Estimates from a network trained on simulations for known or invented materials (not simulated directly):

Calculations on a neutral missing N atom in AuSc2YN (P4/mmm, No. 123) (in the nitrogen-rich limit) with ML-r²SCAN yield an energy of formation of 4.51 eV.
With ML-r²SCAN, we obtain for a neutral missing Pd atom in PdScGe (Pnma, No. 62) (in the palladium-rich limit) an energy of formation of 2.24 eV.